Properties predicted by machine learning for real and hypothetical materials (not first-principles results).

When Zr5Te4 on top of Si(001) is calculated with ML-r2SCAN with HSE06 band edges (remark: this method failed a lab check), the E_c − E_F at the interface is 0.36 eV.